Rough figures, taken from calculations and perturbed at random.

Modelling vacancy-mediated Te diffusion on the Si sublattice in diamond-cubic Si (charge state 0, unpaired electrons: 2) (remark: If the spin changes on the way, to 0 unpaired electrons, the barrier in r2SCAN could be as low as 1.95 eV; If the spin changes on the way, to 0 unpaired electrons, the barrier in HSE06 could be as low as 1.97 eV) with approximate r²SCAN, one finds that the highest transition-state energy among solute hops is about 0.84 eV.
The approximate r2SCAN+rVV10 with HSE06 band edges functional places the valence-band offset (BaZnO₂ minus CuScS₂) for P3121 BaZnO2(10-10) on P3m1 CuScS2(11-20) at about -1.58 eV.
Evaluating the valence-band offset (HfS₃ minus SnSe₂) for a SnSe₂/HfS₃ heterobilayer (remark: this method failed a lab check: barrier for holes) with approximate r2SCAN+rVV10 with HSE06 band edges gives 0.40 eV.
If approximate HSE is used for the Ca-vacancy pair (Ca_Ga–V_Ga) in wurtzite GaN (remark: Ca_Ga–v_Ga can rearrange into a lower defect), the resulting metastable E_c − ε(-2/-3) is about 1.34 eV.
The E_c − ε(+1/0) that approximate HSE assigns to the Mg-Zn pair (Mg_Al–Zn_Al) in alpha-Al₂O₃ (R3̄c) is about 7.83 eV.
For In(101) on top of TiO2-ended cubic perovskite-type BaTiO₃(001), the approximate r2SCAN+rVV10 with HSE06 band edges barrier height Φ_Bn is -0.2 eV.
For the SnO₂(100)/Cu₂MgSiS₄(110) interface, approximate r2SCAN+rVV10 with HSE06 band edges gives the conduction-band offset (SnO₂ minus Cu₂MgSiS₄) as about -2.73 eV.
The table lists the approximate r²SCAN energy to transfer the dopant from the Si₀.₂₅Ge₀.₇₅ interior to the interface for P in place of Ge or Si at the interface of Ge on Si0.25Ge0.75(001) (0.79×10¹⁴ per cm²) (remark: the alloy is an ordered stand-in) as about 0.02 eV.
At the approximate r²SCAN level, the E_mig within the (0 0 1) plane for Sn hopping between interstitial positions in wurtzite GaN (charge state +2) is about 1.37 eV.
Turning to As on Si's site next to Mg on Si's site in alpha-quartz SiO2 (P3221), the approximate r²SCAN E_b (positive if bound) for As_Si• + Mg_Si′′ -> (As_Si-Mg_Si)′ amounts to about 2.73 eV.
Estimated work of separation W_sep without relaxation for amorphous ZrO₂ with a crystalline W₃YN₄ overlayer, with 4.5 O/nm² at the interface (remark: a learned potential made the glass) (approximate r²SCAN): 4.28 J m-2.
With the approximate HSE functional, the 3D migration barrier for B hopping between interstitial positions in zinc-blende CdTe (charge state +1) works out to about 1.27 eV.
